{"formula": "Ti4InFe3Co8N4", "sg": "P-42m", "xc": "ML-DFT (r2SCAN)", "product of bulk resistivity and mean free path (ρ0λ) along the optimal axis [×10⁻¹⁶ Ω m²]": 23.0}